Hf$_2$P$_4$Pd$_2$Rh$_2$Ti (space group Pm, monoclinic) by ML-hybrid DFT (HSE06) => estimated energy gap including spin-orbit interaction 0.01 eV
V2Te3 (space group R-3) by ML-r2SCAN+rVV10 => estimated energy gap including spin-orbit interaction 0.00 eV
Ga$_2$N$_4$TiZn (space group I-42m, tetragonal) by ML-r2SCAN+rVV10 => estimated energy gap including spin-orbit interaction 2.55 eV
BiSc$_2$Te$_6$Tl$_3$ (space group C2/m, monoclinic) by ML-hybrid DFT (HSE06) => estimated energy gap including spin-orbit interaction 0.28 eV
IrSc$_2$Zr (space group Amm2, orthorhombic) by ML-DFT (r2SCAN) => estimated energy gap including spin-orbit interaction 0.00 eV
CoPtTi$_4$Y$_2$ (space group Amm2, orthorhombic) by ML-DFT (r2SCAN) => estimated energy gap including spin-orbit interaction 0.00 eV
Ga$_5$Ge$_3$Zn$_2$ (space group P3, trigonal) by ML-GW (G0W0@r2SCAN) => estimated energy gap including spin-orbit interaction 0.42 eV
Al$_2$CsF$_8$Ga (space group R-3, rhombohedral) by ML-hybrid DFT (HSE06) => estimated energy gap including spin-orbit interaction 6.13 eV